Surrogate-model predictions for known or invented materials (not first-principles results):

rhodium containing dissolved boron at 600 kelvin / ML-r2SCAN / free energy of grain boundary segregation: -1.2 eV
Pt1 Sn2 Zr3 (No. 62), neutral Zr vacancy (V_Zr), Zr-rich regime / ML-r2SCAN / defect formation enthalpy ΔHf: 2.1 eV
a-Hf21.3Ge12O66.7 / ML-r2SCAN (remark: a learned potential made the glass) / ε(0): 14
Ca3In6Pd5 (Immm) / ML-r2SCAN+rVV10 / modulus of rigidity (G): 27 GPa
(01-12) Mo13 Ti3 surface (No. 152) / ML-r2SCAN+rVV10 / vacuum work function: 4.4 eV
Hg3ZnS4 (P-43m), Al on Zn's site / ML-r2SCAN+rVV10 with HSE06 band edges (remark: further charges may be stable) / (+/0) thermodynamic transition level above the valence band edge: 1.0 eV
Mg2SiO4 (R-3) / ML-r2SCAN / average linear thermal expansivity at T = 300 K: 1 ×10⁻⁶ K⁻¹
(132) Mn2 Se3 Zn1 surface (No. 44) / ML-r2SCAN / surface formation energy: 0.5 J/m²